triclinic CaTi4O8 [#2] by ML-r²SCAN+U -> universal anisotropic index 2.38
tetragonal TaPd9In2 [#123] by ML-r2SCAN meta-GGA -> average interband dielectric loss factor ε″ over the 800–2500 nm band 36.5
AgTeHO2 [P4/mmm] by ML-r2SCAN meta-GGA -> high-frequency edge of the phonon DOS 3047 cm^-1
AgInTeS [I212121] by ML-r²SCAN+rVV10 -> highest LO phonon frequency at Γ 307 cm^-1
Zn2TeS [P-4m2] by ML-r²SCAN+rVV10 -> net magnetization 0.000 Bohr magnetons per atom
cubic MgAsNiZn [#216] by ML-r2SCAN meta-GGA -> intensity reflection coefficient at 633 nm 47.6 %
Sb8O8BrCl3F4 [P1] by ML-r2SCAN meta-GGA -> average phonon frequency 246 cm^-1
orthorhombic Ga2AgAlS5 [#36] by ML-r2SCAN meta-GGA -> density ρ 3.84 g/cc
orthorhombic Sc5In2Ge [#55] by ML-r2SCAN meta-GGA -> plasmonic quality factor −ε_1/ε_2 at 633 nm 0.10
monoclinic BaTe2F10 [#15], interstitial H atom, in the growth that favours it most by ML-r²SCAN+rVV10 with HSE06 band edges (remark: further charges may be stable) -> defect formation energy at the valence band maximum (q = 0) 2.12 eV
rhombohedral Ba3Yb4O9 [#155] by ML-r2SCAN meta-GGA -> electron effective mass for density of states calculations 18.9 m_0
monoclinic Ba5RaO6 [#12] by ML-r2SCAN meta-GGA -> vibrational contribution to the free energy at 600 K -175 meV/atom
triclinic MgAs2S4 [#1] by ML-r²SCAN+rVV10 -> bulk modulus 19 GPa
orthorhombic CrPt2Pd [#66] by ML-r2SCAN meta-GGA -> negative ratio of transverse to axial strain 0.334
orthorhombic LaSn4 [#63] by ML-r2SCAN meta-GGA -> stiffness coefficient c44 23.0 GPa
orthorhombic Rh2IrPt2 [#71] by ML-r2SCAN meta-GGA -> cohesive energy with SOC 5.47 eV per atom
Zr12Nb6Bi3C8N3 [P3m1] by ML-r2SCAN meta-GGA -> average interband dielectric loss factor ε″ over the 800–2500 nm band 40.3
monoclinic LaCoGa [#12] by ML-r2SCAN meta-GGA -> universal anisotropic index 1.45
Nb3Ge2As4O17F9 [P-421m], at 300 K by ML-r²SCAN+rVV10 -> median phonon group velocity (heat-carrying modes) 2.48 km s⁻¹
monoclinic Sc8Te3SeS8 [#15] by ML-r²SCAN+rVV10 -> electron effective mass for density of states calculations 0.95 m_0
triclinic SrScNi4Hg6Pt3 [#1] by ML-r2SCAN meta-GGA -> energy of the lowest plasmon mode 10.7 eV
monoclinic ZnAlGeP3 [#8], Zn antisite on the Al site, in the growth that favours it most by ML-r²SCAN+rVV10 with HSE06 band edges (remark: further charges may be stable) -> defect formation energy at the valence band maximum (q = -1) 0.88 eV
CsVOF3 [Pbam] by ML-r²SCAN+U -> MFA critical temperature T_c 38 K
tetragonal SrAgAuGe2 [#129] by ML-r2SCAN meta-GGA -> stiffness coefficient c13 63 GPa
Ce4Sn6Ge2RuRh3 [P-1] by ML-r2SCAN meta-GGA -> intensity reflection coefficient at 650 nm 51.5 %
monoclinic SrZnNiGaO5 [#6] by ML-r²SCAN+U and HSE06 -> longitudinal piezoelectric g constant maximised over direction 60 mV m/N
tetragonal Ba2Pt4Sn3Bi [#115] by ML-r2SCAN meta-GGA -> root-mean-square Fermi velocity 5.55 ×10⁵ m/s
monoclinic La7Cu16CrO32 [#3] by ML-HSE06 hybrid DFT -> magnetization 0.034 T
orthorhombic Nb12In3Pd [#47] by ML-r2SCAN meta-GGA -> SOC-corrected formation energy -0.10 eV per atom
tetragonal NbIr2Pt [#123] by ML-r2SCAN meta-GGA -> speed of sound (longitudinal) 5.42 km s⁻¹
triclinic IrSi3As2 [#1], at 300 K by ML-r2SCAN meta-GGA -> heat-capacity-weighted relative anharmonic linewidth (% of phonon frequency) 0.45
monoclinic MnCr2O5 [#15] by ML-HSE06 hybrid DFT -> maximum local magnetic moment 3.27 μ_B